Surrogate-model predictions

Task: estimate the ML-r2SCAN+rVV10 result for hexagonal AlB2(0001)/cubic Cs2GeF6(111) (remark: this method failed a lab check: work of separation).
Answer: work of separation 0.3 J/m²